Surrogate-model predictions

Crystal; Functional; Remark; Work of separation W_sep [J/m^2]
Hf2S (0001) on InTe (111); surrogate r²SCAN+rVV10; -; 2.55
Gd2BiO2 (001) on In (001); surrogate r²SCAN+rVV10; -; 1.61
Rh (111) on LiI (100); surrogate r²SCAN+rVV10; this method failed a lab check: work of separation; 0.8
Os (0001) on RhTe (10-11); surrogate r²SCAN+rVV10; -; 3.01
Nb3Pt (110) on Os (0001); surrogate r²SCAN+rVV10; -; 5.49
CoPt (001) on CuAu (101); surrogate r²SCAN+rVV10; -; 3.28
ZrRu (110) on MgB2 (10-10); surrogate r²SCAN+rVV10; -; 4.57
Fm-3m RbBr(110) on P3121 GaAsO4(01-12); surrogate r²SCAN+rVV10; -; 0.68
RuB2 (100) on Co2MnSi (211); surrogate r²SCAN+rVV10; -; 4.09
Pm-3m MgAg(111) on F-43m GaAs(111)A; surrogate r²SCAN+rVV10; this method failed a lab check: work of separation; 1.64
LaRh (001) on TiAl (101); surrogate r²SCAN+rVV10; -; 2.59
RuGa2 (001) on TlErS2 (0001); surrogate r²SCAN+rVV10; -; 0.64